Estimates, from a fitted model

For each compound: ML-estimated band gap energy [eV]; ML-estimated formation enthalpy [eV/at.]; ML-estimated atomic volume Ω [Å³/atom]; ML-estimated Young's modulus [GPa]; ML-estimated Debye temperature θ_D [K]
TlBa2Pr0.9Nd0.1Cu2O7 = 1.47 -2.1 14.71 140 339
Y2Si0.75Ge1.25O7 = 5.90 -3.2 12.31 183 534
LiCs2YI6 = 4.14 -1.7 42.4 17.6 120
NaGaS1.47Se0.53 = 3.22 -1.1 22.9 37.1 242
SrNdYO4 = 5.20 -3.6 15.28 152 421
BaTa2P2O11 = 4.03 -3.0 14.31 131 399
Rb2PbBr6 = 2.16 -1.3 34.8 15.4 117
ZrTl2Se3 = 0.77 -1.0 27.7 40.4 156
HgYAgS3 = 2.23 -1.1 22.4 55 196
Ca2TbInS5 = 2.70 -1.9 23.0 73 293
Ho0.1Tm0.9AgO2 = 3.59 -2.5 15.57 100 277
P4/mmm RbBa2Nb3O10 = 3.26 -3.0 15.05 138 384
Ni0.18Fe0.82O = 2.29 -1.5 9.96 152 476
CuIn0.96Al0.04S2 = 1.54 -0.64 21.1 70 277
SrTe2O4 = 3.51 -1.8 17.68 54 247
K2AgSnTe3Se = 0.95 -0.67 33.1 23.3 146
Cu2W0.92Sn0.08Se4 = 1.63 -0.35 23.7 40.1 183
LiYSiSe4 = 2.64 -1.4 24.1 49.3 239
Ga0.25In0.75Sb = 0.25 -0.15 32.6 60 217
K2BGeC2N5 = 4.43 -0.41 16.32 40.5 320
K3Ta2V0.04As0.96O11 = 3.82 -2.3 16.00 70 323
Ba2GdTe4.75InS0.25 = 1.47 -1.5 35.1 42.5 168
Sr2TaInBi2O9 = 2.93 -2.4 14.52 136 340
Sr0.8Ca0.2F2 = 10.61 -4.2 15.52 90 395
YC3N5 = 4.39 -0.40 13.58 73 422
Cr1.3HgSc0.7Se4 = 0.60 -0.9 22.7 64 196
Rb2Hg0.9Zn0.1I4 = 2.82 -1.1 45.7 11.1 86.1
MnBeO2 = 4.64 -2.6 9.18 195 680
K1.25Bi7.25Sr0.665Pb2.835Se15 = 0.51 -0.51 28.9 47.9 169
Ag2S4SiHg = 2.20 -0.42 22.0 46.7 208
MgBiAsO = 0.59 -1.1 20.0 65 206
Ti4Al2O11 = 2.32 -3.3 10.98 219 691